Approximate values from a learned model:

With ML-r2SCAN meta-GGA, we obtain for YCuSe₂ (space group No. 10) a static dielectric constant ε0 of 15.
With ML-r2SCAN meta-GGA, we obtain for the (013) surface plane of Zr₃OsRe₅ (space group No. 38) a surface energy γ of 3.0 J m⁻².
Calculations on the (001) surface of BaAl2Ge2 (space group I4/mmm) with ML-RPBE yield a DFT (RPBE) adsorption energy for H* of 0.3 eV.
With ML-r2SCAN meta-GGA, we obtain for Sm2Cu(WO4)2(IrO3)2 (space group P-1) (remark: without LO-TO splitting) a highest optical phonon frequency at Γ of 890 cm⁻¹.
With ML-r2SCAN meta-GGA, we obtain for the (101̄1) surface plane of SrBeSbH (space group No. 156) (from the bulk band edges) an IP of 4.0 eV.
Calculations on Ca₂YPt₄Ge₃ (space group No. 10) with ML-r2SCAN meta-GGA yield an ωp of 3.6 eV.
Calculations on the PbTiO₃/Ba₀.₅Sr₀.₅TiO₃ heterojunction, pseudomorphic on SrTiO₃(001) with an ML model of a dielectric-dependent hybrid+SOC (remark: this method failed a lab check) yield a VBO (PbTiO₃ relative to Ba₀.₅Sr₀.₅TiO₃) of 0.9 eV.
Calculations on the (001) surface plane of AgGa₂AsS₂ (space group No. 119) (from the bulk band edges) with ML-HSE06 hybrid DFT yield an IP of 5.2 eV.